# Output of a DFT surrogate for real and hypothetical materials (not simulated directly)

[ML-r²SCAN+rVV10] Al0.5Hf0.27Sc0.12Si0.11O1.69 glass (remark: a learned potential made the glass): formation energy per atom = -3.4 eV/atom
[ML-r²SCAN] NdMnIrSi2 (I-4m2): formation energy = -0.9 eV/atom
[ML-r²SCAN] Ti3CN4 (P42/n): formation energy = -1.3 eV/atom
[ML-r²SCAN] Ca2MgCu3P12O36 (P-1): effective mass of electrons = 34 m_e
[ML-GGA-PBEsol] ScCu3 (P-3), (12-32) surface: surface formation energy = 1.7 J/m2
[ML-r²SCAN+rVV10] Ca5MgTe6 (C2/m), (010) slab: valence band maximum below the vacuum level = 4.9 eV
[ML-HSE06 + spin-orbit coupling] Zn0.25Cd0.75S0.5Te0.5/GaP1−xSbx (x = 0.9375) grown on In0.625Al0.375As(001) (remark: this method failed a lab check): conduction-band edge of the second layer above that of the first layer = 0.4 eV
[ML-r²SCAN] Ba2Ru3O8 (C2/m), neutral O vacancy, O-rich: defect formation energy = 3.3 eV
[ML-r²SCAN+rVV10] CuAu (101) on top of ThH2-structured Pt2Si (100) (remark: this method failed a lab check): interfacial work of separation = 2.7 J/m2
[ML-r²SCAN] Ti2Ge2O7 (P43212) (remark: without LO-TO splitting): ω_max(Γ) = 893 1/cm
[an ML model of a learned potential] amorphous Si51Mg42Ta7 oxynitride with 36% N: mass density = 3.3 g/cm³
[ML-r²SCAN] Ca4La4Mn3Tl2N8 (Amm2): incompressibility = 84 GPa
[ML-r²SCAN] Rb2Mg(SeO3)2 (R-3m): hole effective mass = 7 m_e
[ML-r²SCAN+rVV10 with HSE06 band edges] Pm-3m ZrRh3(110) on Cmcm Sr2Ta2O7(010) (remark: this method failed a lab check): n-type SBH = 0.0 eV
[ML-r²SCAN+rVV10] amorphous Sb20Si22S7Se51 (remark: a learned potential made the glass): formation energy per atom = -0.3 eV/atom
[ML-r²SCAN] AlV8W2C2 (Aea2): rigidity modulus = 113 GPa
[ML-r²SCAN+rVV10] K2LiNbSe4 (Fddd): formation energy = -1.3 eV/atom
[ML-r²SCAN] Cu3Ag3Au2Se4 (C2/c): formation energy = -0.1 eV/atom
[ML-r²SCAN] Ni3Zn3Ge (R-3m), (10-11) surface: surface formation energy = 1.4 J/m2
[ML-r²SCAN+rVV10] Ag8TeAs3PSe19 (Pmm2): unscreened plasma frequency = 1.2 eV
[ML-r²SCAN+rVV10 with HSE06 band edges] Ti3C2Cl2/PtS2 monolayer junction (remark: this method failed a lab check): n-type SBH = 0.4 eV
[ML-r²SCAN+rVV10] triclinic HfZrO4 (110) [baddeleyite (110)] covered by cubic CdSe (110) (remark: this method failed a lab check): interfacial work of separation = 0.7 J/m2
[ML-HSE06] Na6AmO6 (R-3): ε_inf = 3.1
[ML-r²SCAN+rVV10 with HSE06 band edges] LiI (100)/Ba3As2O8 (0001) junction: valence-band edge of the film above that of the substrate = 1.3 eV